glassy Ge–Si–Te–Se (9 at.% Ge, 17 at.% Si, 40 at.% Te and 34 at.% Se) was studied in an ML model of a learned potential, where its ρ equals 4.22 g/cc.
Within an ML model of a learned potential, glassy LaSiTiON (25.9 at.% La, 11.2 at.% Si, 1.5 at.% Ti, 55.2 at.% O and 6.1 at.% N) is found to have a ρ of 5.33 g/cc.